Properties predicted by machine learning (not first-principles results).

| Formula | Space group | System | Functional | Remark | Result |
|---|---|---|---|---|---|
| KNa2P | Pmmn | - | ML-HSE06 | - | estimated band gap 0.9 eV |
| F-43m BP(110) on P3121 Te(10-10) | - | - | ML-r²SCAN+rVV10 | this method failed a lab check | work of separation 0.8 J/m² |
| CaNb2Ir2 | I4/mmm | - | ML-r²SCAN+rVV10 | - | shear modulus 55 GPa |
| PtIn10S10 | Pbam | (121) surface, from the bulk band edges | ML-r²SCAN+rVV10 | - | ionization potential 5.2 eV |
| KRaYSi<sub>2</sub>O<sub>7</sub> | P2<sub>1</sub>/c, no. 14 | missing Ra atom (v<sub>Ra</sub>) | ML-HSE06 | further charges may be stable | transition level above valence band (+1/0) 0.3 eV |
| BaPdGa3 | Cmcm | (011) surface | ML-r2SCAN | - | work function 3.5 eV |
| Ga<sub>2</sub>CrO<sub>5</sub> | C2/c, no. 15 | - | ML-r²SCAN+U | - | mean electron mass 4 electron masses |
| SrNd<sub>2</sub>PtO<sub>5</sub> | P4/mbm, no. 127 | - | ML-r2SCAN | - | mean electron mass 0.9 electron masses |
| BiOI monolayer on a Sb(0001) electrode | - | - | ML-r²SCAN+rVV10 | - | unrelaxed work of separation 0.2 J/m² |
| Pb3Si2B6O16 | P-4 | - | ML-r2SCAN | - | electronic permittivity 3.7 |
| Mg<sub>2</sub>Rh<sub>3</sub>P<sub>3</sub> (101) surface | Immm, no. 71 | - | ML-r2SCAN | - | work function 4.1 eV |
| Sc on InGaP<sub>2</sub>(001) | - | - | ML-r2SCAN | - | interface energy -3.4 J/m² |
| amorphous Si46N28H15B11 at 2.383 g/cm³ | - | - | ML-r²SCAN+rVV10 | a learned potential made the glass | Young's modulus 133 GPa |
| CaMg<sub>2</sub>Ag<sub>3</sub> | P6mm, no. 183 | - | ML-r2SCAN | - | plasma frequency 5.7 eV |
| KCaPuCl<sub>6</sub> (100) surface | P2<sub>1</sub>/c, no. 14 | - | ML-r²SCAN+rVV10 | - | surface energy 0.3 J/m² |
| MoC(10−11) (tungsten carbide structure)/Pt<sub>3</sub>Sn(111) interface | - | - | ML-r²SCAN+rVV10 | this method failed a lab check | work of separation 3.6 J/m² |